## GeIrSe in P21, F on Se's site
ML-r²SCAN with HSE06 band edges results
remark: further charges may be stable
donor ionization energy (1+/0): 0.7 eV

## Ti4AlGe6Si in #25
ML-DFT (r2SCAN) results
interband part of Im ε(ω) at a photon energy of 0.5 eV: 40

## Ba2Cu6Sb5 in #139
ML-DFT (r2SCAN) results
width of the hyperbolic frequency range: 0.00 eV

## HgRh3SbP(012) surface in #11
ML-r²SCAN+rVV10 results
isotropic part of the surface stress tensor (positive for tension): 1.5 N/m

## Na3V(SO4)3 in #161
ML-DFT (r2SCAN) results
index of refraction: 1.63

## La6ScGe2S3 in #12
ML-r²SCAN+rVV10 results
intensity reflection coefficient at 650 nm: 37 %

## InGa8NiAs3Rh6 in #164
ML-DFT (r2SCAN) results
reflection dip wavelength λ_dip: 528 nm

## Sb7AsN8 in #1
ML-DFT (r2SCAN) results
lattice vibrational free energy at 100 K: 56 meV per atom

## Zr3MnGa3Ge2 in #189
ML-DFT (r2SCAN) results
single-crystal elastic constant C12: 81 GPa

## SrAs2O6 in C2/c
ML-DFT (r2SCAN) results
electronic polarizability volume: 12 Å³ per formula unit

## PH8NCl2 in #174
ML-r²SCAN+rVV10 shifted to the HSE06 gap results
direct absorption edge (α = 1 μm⁻¹): 6.7 eV

## Hf3Mn4Zn4Cu6Se12S5 in #160
ML-r²SCAN+rVV10 shifted to the HSE06 gap results
ordinary index n_o at 589 nm (E ⊥ c): 3.2